Machine-learning estimates, not calculations

ML-predicted r2SCAN meta-GGA run on SiC [No. 216], diffusion of the Mo_C-v_C complex, 3C, 2- charge state finished: migration barrier = 4.75 eV
ML-estimated r2SCAN meta-GGA run on SnO [No. 129], germanium hopping between interstitial positions, tetragonal, 2+ charge state finished: migration barrier = 1 eV
surrogate r2SCAN meta-GGA run on AlLaO3 [No. 167], tungsten hopping between interstitial positions, rhombohedral, 3+ charge state finished: migration barrier = 2.14 eV
ML-estimated r2SCAN meta-GGA run on MgO [No. 225], chromium hopping between interstitial positions, rock-salt, 2+ charge state finished: migration barrier = 0.68 eV
surrogate r2SCAN meta-GGA run on C [No. 227], diffusion of the Cu_C-v_C complex, diamond-cubic, 2- charge state finished: migration barrier = 6.98 eV
surrogate r2SCAN meta-GGA run on YOF [R-3m], vanadium migration by the interstitial mechanism, rhombohedral, charge +5 finished: migration barrier = 2.25 eV
surrogate HSE06 hybrid DFT run on Al2O3 [No. 167], zinc hopping between interstitial positions, corundum, neutral charge state finished: migration barrier = 1.4 eV
ML-predicted r2SCAN meta-GGA run on ZnSe [No. 216], manganese hopping between interstitial positions, zinc-blende, 1+ charge state finished: migration barrier = 0.45 eV
ML-predicted HSE06 hybrid DFT run on ZnTe [No. 216], tungsten hopping between interstitial positions, zinc-blende, 2+ charge state finished: migration barrier = 1.3 eV
estimated r2SCAN meta-GGA run on TiC [Fm-3m], Ge migration by the vacancy mechanism, rock-salt, on Ti's site, paired with a vacancy of Ti finished: migration barrier = 4.86 eV
ML-estimated r2SCAN meta-GGA run on Ge [Fd-3m], Ga migration by the interstitial mechanism, diamond-cubic, charge 0 finished: migration barrier = 0.86 eV
ML-estimated r2SCAN meta-GGA run on GeO2 [No. 152], arsenic hopping between interstitial positions, α-quartz, 5+ charge state finished: migration barrier = 1.47 eV